| compound | theory | remark | electron barrier from the first layer into the second [eV] |
|---|---|---|---|
| BaSn0.5Ti0.5O3/La0.5Bi0.5InO3 (substrate: KTaO3(001)) | an ML model of a dielectric-dependent hybrid + spin-orbit coupling | this method failed a lab check | 0.11 |
| K0.5Na0.5NbO3/K0.5Ag0.5NbO3 (substrate: KNbO3(001)) | an ML model of a dielectric-dependent hybrid + spin-orbit coupling | this method failed a lab check | -0.02 |
| PbZr0.25Ti0.75O3/AgTaO3 (substrate: SrTiO3(001)) | an ML model of a dielectric-dependent hybrid + spin-orbit coupling | this method failed a lab check | 0.38 |
| AgTaO3/Sr0.5Pb0.5Zr0.5Ge0.5O3 (substrate: LaGaO3(001)) | an ML model of a dielectric-dependent hybrid + spin-orbit coupling | this method failed a lab check | 1.31 |
| SrHf0.5Ti0.5O3/Ba0.5Sr0.5Sn0.75Ge0.25O3 (substrate: SrTiO3(001)) | an ML model of a dielectric-dependent hybrid + spin-orbit coupling | this method failed a lab check | -1.59 |
| β-Al0.5In0.5GaO3/β-Al0.25Ga1.75O3 on β-Ga2O3(−201) | an ML model of a dielectric-dependent hybrid + spin-orbit coupling | this method failed a lab check | 0.07 |
| Ca0.5Pb0.5Zr0.5Hf0.5O3/La0.5Y0.5ScO3 on La0.5Bi0.5Al0.5Sc0.5O3(001) | an ML model of a dielectric-dependent hybrid + spin-orbit coupling | this method failed a lab check | 0.94 |
| β-Al1.5In0.5O3/β-Al1.25In0.25Ga0.5O3 (substrate: β-Al0.75Ga1.25O3(010)) | an ML model of a dielectric-dependent hybrid + spin-orbit coupling | this method failed a lab check | -0.03 |
| β-Al0.75In0.25GaO3/β-Al0.5Ga1.5O3 (substrate: β-Al0.75In0.5Ga0.75O3(001)) | an ML model of a dielectric-dependent hybrid + spin-orbit coupling | this method failed a lab check | -0.10 |
| KNb0.75Sb0.25O3/LaSc0.75In0.25O3 on LaScO3(001) | an ML model of a dielectric-dependent hybrid + spin-orbit coupling | this method failed a lab check | 3.40 |
| β-Al1.5In0.25Ga0.25O3/β-AlGaO3 (substrate: β-In0.25Ga1.75O3(001)) | an ML model of a dielectric-dependent hybrid + spin-orbit coupling | this method failed a lab check | -0.02 |
| KTa0.5Nb0.5O3/Sr0.5Pb0.5ZrO3 (substrate: AgNbO3(001)) | an ML model of a dielectric-dependent hybrid + spin-orbit coupling | this method failed a lab check | 1.88 |